Q: What does ML-DFT-r2SCAN give for Na7Ac7LaH7N8 [R-3m]?
A: The mh is 1.6 m_0.

Task: estimate the ML-DFT-r2SCAN result for Ba3Rh2SeO9 [P63/mmc].
Answer: mh 4 m_0

Task: estimate the ML-r2SCAN+rVV10 result for CsGe3As3 [Pnma].
Answer: mh 0.7 m_0

Q: What does ML-r2SCAN+U+rVV10 give for Mn3VCl8 [R-3m]?
A: The mh is 11 m_0.

Q: What does ML-r2SCAN+U give for Tl2WF6 [P21/c]?
A: The mh is 12 m_0.

Q: What does ML-r2SCAN+rVV10 give for Cs3BBi2 [Ibam]?
A: The mh is 0.8 m_0.

Q: What does ML-DFT-r2SCAN give for K2PbMgO4 [P2/m]?
A: The mh is 2.5 m_0.

Task: estimate the ML-DFT-r2SCAN result for YbPO4 (ytterbium phosphate) [I41/amd].
Answer: mh 8 m_0

Task: estimate the ML-DFT-r2SCAN result for SbPtScO6 [P42nm].
Answer: mh 3.2 m_0

Task: estimate the ML-r2SCAN+U result for SbFeSnO4 [Imma].
Answer: mh 1.7 m_0

Task: estimate the ML-r2SCAN+rVV10 result for LiPbLaCl6 [P-31c].
Answer: mh 1.4 m_0

Task: estimate the ML-r2SCAN+rVV10 result for Na3LuI6 [C2].
Answer: mh 1.8 m_0

Task: estimate the ML-DFT-r2SCAN result for BeB2ON2 [Cmc21].
Answer: mh 1.2 m_0

Task: estimate the ML-DFT-r2SCAN result for Li6Ga2Ag14Te10Se3 [P21/c].
Answer: mh 0.6 m_0

Task: estimate the ML-DFT-r2SCAN result for NaGdAs2O7 [I-4].
Answer: mh 6 m_0

Task: estimate the ML-r2SCAN+rVV10 result for Li2PbThCl8 [P-1].
Answer: mh 1.8 m_0

Q: What does ML-DFT-r2SCAN give for Ca8P5Cl [I-4]?
A: The mh is 0.8 m_0.

Q: What does ML-DFT-r2SCAN give for CaMgAl2O5 [P-42m]?
A: The mh is 2.4 m_0.

Q: What does ML-DFT-r2SCAN give for Bi7GaTi16O44 [P1]?
A: The mh is 5 m_0.

Q: What does ML-DFT-r2SCAN give for SrAgSeF [P4/nmm]?
A: The mh is 0.9 m_0.

Task: estimate the ML-r2SCAN+rVV10 result for FrCoTe2 [R3m].
Answer: mh 1.4 m_0

Task: estimate the ML-r2SCAN, averaged at 300 K, over all directions result for ordered Hg0.125Cd0.875Se [F-43m].
Answer: mean hole effective mass mh* 0.8 m_0

Task: estimate the ML-r2SCAN+rVV10 result for CsZnPuTe3 [Cmcm].
Answer: mh 0.8 m_0

Q: What does ML-DFT-r2SCAN give for ZrPbO4 [Cmmm]?
A: The mh is 1.7 m_0.